These calculated values have been blurred a little, so none is exact

Compound	Symmetry	System	Method	Remark	Result
monoclinic HfO2	-	Mg substituting for Hf next to a Nb_Hf substitution	approximate HSE06	the host may rearrange around Mg_Hf–Nb_Hf(+1)	reaction energy gain for Mg_Hf(0) + Nb_Hf(+1) → Mg_Hf–Nb_Hf(+1) -0.06 eV
alpha-quartz GeO2	P3121	silicon atom occupying a germanium site paired with a V_O vacancy	approximate HSE06	-	binding energy evaluated at the conduction band's bottom -1.26 eV
wurtzite AlN	P63mc	complex of a C_N substitution and a Ga_Al substitution	approximate HSE06	-	association energy for C_N(-1) + Ga_Al(0) → C_N–Ga_Al(-1) 0 eV
4H-silicon carbide	P6$_3$mc, #186	native C interstitial neighboring vanadium at the Si position	approximate HSE	-	E$_b$ (E$_F$ at midgap, positive if bound) 2.43 eV
m-ZrO2	-	one Si atom in place of a host Zr atom as a nearest neighbour of an interstitial F atom	approximate HSE06	Si_Zr–F_i(+1) can rearrange into a lower defect; Si_Zr–F_i can rearrange into a lower defect; the host may rearrange around Si_Zr–F_i(+1); the host may rearrange around F_i(0); F_i can rearrange into a lower defect	charge-conserving binding energy for Si_Zr(+1) + F_i(0) → Si_Zr–F_i(+1) 0.6 eV
alpha-quartz SiO2	P3221	C substituting for O immediately neighbouring Al at a site normally held by Si	approximate HSE06	Al_Si–C_O(0) has rearranged away from the named sites	binding energy with pair and constituents neutral 2.34 eV
crystalline InGaZnO4, with Ga and Zn ordered in rows	-	Ga on Zn's site next to Zn on Ga's site	approximate HSE06	-	neutral binding energy 2.94 eV
In0.5Ga0.5As, with In and Ga in alternate (001) planes (the real alloy is mostly random)	-	first-neighbour pair formed by the Ga vacancy and Si occupying one In site	approximate HSE06	Si_In–v_Ga can rearrange into a lower defect; v_Ga can rearrange into a lower defect	Fermi-level-dependent binding energy at mid-gap 0.69 eV